Approximate values: calculated results with some random noise added.

If approximate r²SCAN is used for vacancy-mediated Ga diffusion on the Al sublattice in θ-Al₂O₃ (q=-3), the resulting Em (3D, upper bound) is about 2.7 eV.
When migration of the He interstitial in ordered ferroelectric Hf₀.₅Zr₀.₅O₂ (q=0) is treated with approximate r²SCAN, the Em (3D, upper bound) is 1.64 eV.
The value we adopt for the approximate r²SCAN Em (3D, upper bound) of migration of the Pt interstitial in ordered crystalline InGaZnO₄ (q=+2) is 3.67 eV.
Approximate r²SCAN | migration of the Fe interstitial in ordered ferroelectric Hf₀.₅Zr₀.₅O₂ (q=0, unpaired electrons: 2) | Em (3D, upper bound) | 2.85 eV
For the Em (3D, upper bound) of migration of the W interstitial in monoclinic HfO₂ (q=+2) (remark: The program warned of excitonic_instability at the lowest form or on the highest hop, so an electronic state may not be the lowest; At the highest saddle the closed shell isn't the lowest electronic state; If the spin changes on the way, to 2 unpaired electrons, the barrier in r2SCAN could be as low as 2.65 eV; If the spin changes on the way, to 2 unpaired electrons, the barrier in HSE06 could be as low as 2.78 eV), approximate r²SCAN yields about 3.3 eV.
For the Em (3D, upper bound) for migration of the In interstitial in tetragonal SnO (q=+1), the approximate r²SCAN value is about 1.49 eV.
According to approximate r²SCAN, the Em (3D, upper bound) for vacancy-mediated Mg diffusion on the Al sublattice in Al1 N1 (q=-4) (remark: The guest and the vacancy have formal charges of one sign, so they may repel, and be kept together only by the definition) equals 3.0 eV.
Based on approximate r²SCAN, the Em (3D, upper bound) for migration of the Zr interstitial in bulk 2H-MoS₂ (q=0) (remark: In r2SCAN a form with the displaced host atom further from the guest, or the host further rearranged, lies up to 0.3 eV below the lowest compact form) is estimated at about 2.56 eV.
With approximate r²SCAN, the Em (3D, upper bound) for migration of the As interstitial in hexagonal La₂O₃ (q=-1) (remark: The lowest form's or the saddle's largest moves, in the smaller cell and then in HSE06, add up to over 0.8 Å, so HSE06's value is less sure) is about 1.45 eV.
Modelling migration of the K interstitial in monoclinic HfO₂ (q=+1) with approximate r²SCAN, one finds that the upper bound on the migration barrier in the (-1 0 2) plane is about 2.46 eV.
Approximate r²SCAN puts the Em (3D, upper bound) for migration of the As interstitial in tetragonal SnO (q=-1) at 1.80 eV.
Turning to migration of the He interstitial in polar orthorhombic HfO₂ (q=0), the approximate r²SCAN upper bound on the migration barrier in the (0 1 0) plane amounts to about 1.42 eV.
If approximate r²SCAN is used for Ru migration by the interstitial mechanism in AlN (P63mc, wurtzite, charge +2), the resulting Em (3D, upper bound) is about 3.68 eV.
Here the Em (3D, upper bound) for migration of the Ni interstitial in hexagonal La₂O₃ (q=+2, unpaired electrons: 2) (remark: The lowest form's or the saddle's largest moves, in the smaller cell and then in HSE06, add up to over 0.8 Å, so HSE06's value is less sure) is given by approximate r²SCAN as about 2.5 eV.
The approximate r²SCAN prediction for the Em (3D, upper bound) of migration of the Cr interstitial in rutile TiO₂ (q=+3, unpaired electrons: 3) (remark: By the program's test, r2SCAN's top is a crossing of two electronic states, and not a smooth saddle) is 1.57 eV.
Applied to Ge migration by the interstitial mechanism in Al2O3 (C2/m, θ-phase, charge +4) (remark: In r2SCAN a form with the displaced host atom further from the guest, or the host further rearranged, lies up to 0.2 eV below the lowest compact form), approximate r²SCAN gives the Em (3D, upper bound) as about 2.95 eV.
Evaluating the Em (3D, upper bound) for migration of the P interstitial in ordered ferroelectric Hf₀.₅Zr₀.₅O₂ (q=+5) (remark: r2SCAN's barrier changed by -0.33 eV from the smaller supercell to the larger, so it may not be converged in the cell's size) with approximate r²SCAN gives about 2.90 eV.
